# Estimates from a network trained on simulations for known or invented materials

* F-43m GaSb(110) on Immm Ti3B4(001): ML-r2SCAN+rVV10 (remark: this method failed a lab check) separation work 2.1 J/m²
* tetragonal K$_{2}$HgO$_{2}$(001)/orthorhombic GeSe(100) interface: ML-r2SCAN+rVV10 (remark: this method failed a lab check) separation work 0.3 J/m²